Ba3Cu3Te4Se2O24 (No. 14) by ML-r²SCAN -> electron DOS effective mass 7.9 mₑ
ZrTi5Al5Rh2 (No. 147) by ML-r²SCAN -> Poisson's ratio σ 0.281